Machine-learning estimates, not calculations

Q: What does surrogate r2SCAN give for interstitial P diffusion in SiC in F-43m (3C, charge -1)?
A: The rate-limiting migration barrier is 1.7 eV.